Surrogate-model predictions

At the ML-predicted HSE06 hybrid DFT level, the (Zn(Si)–Zn(Si)) defect complex in 4H-carborundum shows a binding energy for neutral pair from neutral constituents (positive = bound) of 0.3 eV.
According to surrogate HSE06 hybrid DFT, As on O's site next to C on O's site in α-Al2O3 in R-3c has a binding energy for As(O)^{••} + C(O)^{••••••} → (As(O)–C(O))^{••••••••} (positive = bound) of -1.58 eV.